Estimates from a network trained on simulations for possibly hypothetical materials.

Crystal  Symmetry  System  Method  Remark  Result
TiIr on GaP(001)  -  -  ML-r2SCAN with HSE06 band edges  this method failed a lab check  electron barrier 0.99 eV
hafnium metal  P6₃/mmc  dilute Ba solute  ML-DFT (r2SCAN)  -  heat of solution from its element 3.07 eV
K(H2TeO3)(HTeO3)  P212121  -  ML-DFT (r2SCAN)  -  electron effective mass 2.07 electron masses
Ga2 Mg1 Mo6 S24 V6  Imm2  -  ML-DFT (r2SCAN)  -  shear modulus 45.5 GPa